Surrogate-model predictions for materials that may not exist (not simulated directly).

When P21/m HfS3(001) on P21/m TiS3(001) is calculated with ML-r2SCAN+rVV10 with HSE06 band edges, the valence offset (film less substrate) is -0.78 eV. When the (01-13) surface of MgPdBi2 [P3m1] is calculated with ML-r2SCAN+rVV10, the work function is 4.18 eV.